About these data: all values are estimated by a machine-learned model of the named method and are neither calculated nor measured. Some random noise has been added.

In the case of Ge (Fd-3m) with Sb occupying one Ge site sitting right next to the Li interstitial, the complex binding energy (sum of the two neutral formation energies minus that of the neutral pair) from ML-estimated HSE06 is 0.5 eV.
Q: What is the ML-estimated HSE06 interstitial detachment energy (cost of moving the added interstitial far from the cluster, all species neutral) for interstitial Ni held at the vacancy-dopant cluster SV in Si (Fd-3m)? A: about 3.2 eV.
For SiGe, ordered as zinc blende (the real alloy is random) with one Sb atom in place of a host Ge atom sitting right next to one Cr atom in place of a host Ge atom, we find the ML-estimated HSE06 association energy (energy released on pairing, with all species neutral) to be 1.5 eV.
If ML-estimated HSE06 is used for Sr at a site normally held by Ge adjacent to one Zn atom in an interstitial position in Ge (remark: all defects neutral), the resulting binding energy is 3.21 eV.
This section concerns an extra Pd atom between lattice sites paired with Ta occupying one Si site at nearest-neighbour distance in SiGe, ordered as zinc blende (the real alloy is random), whose binding energy (cost of moving the two defects far apart, all species neutral) in ML-estimated HSE06 is 1.46 eV.
The ML-estimated HSE06 functional places the total vacancy-dopant binding energy for the dopant-decorated vacancy SeBiV in germanium (remark: all defects neutral) at about 3.7 eV.
Checked the ML-estimated HSE06 interstitial-to-cluster binding energy for an interstitial Zn atom held at a cluster of three Bi substituted next to a vacancy in germanium (remark: all defects neutral) and got 2.3 eV.
Result for a pair of adjacent defects in SiGe comprising a single W interstitial and one P atom in place of a host Ge atom, ML-estimated HSE06 level, binding energy (energy released when two neutral defects form a neutral pair): 0.22 eV.
The ML-estimated HSE06 result for the neutral-interstitial binding energy of interstitial O attached to the In4V cluster in germanium is 2.73 eV.
Question: For a cluster of three Zn and one S substituted next to a vacancy in Ge (Fd-3m), what is the total binding energy (energy released on assembling the neutral cluster from isolated neutral defects) in ML-estimated HSE06? Answer: about 4.9 eV.
The value we adopt for the ML-estimated HSE06 pair binding energy (neutral charge states, negative if unbound) of germanium containing one Li atom in place of a host Ge atom and the Nb_i defect as nearest neighbours is about 2.5 eV.
For the incremental interstitial binding energy of one Zr atom in an interstitial position bound to the vacancy-dopant cluster S4V in silicon (remark: all defects neutral), ML-estimated HSE06 yields about 1.86 eV.
